Co3Al [Cmcm] by ML-DFT-r2SCAN → ħω_p 5.91 eV
ScZr4N4 [I4/m] by ML-DFT-r2SCAN → Drude plasma frequency calculated with r2SCAN 4.09 eV
Sr4NiGe8 [Pmm2] by ML-DFT-r2SCAN → ħω_p 3.83 eV
SrSm3Tl3CuNi3Hg [R3] by ML-DFT-r2SCAN → ħω_p 2.65 eV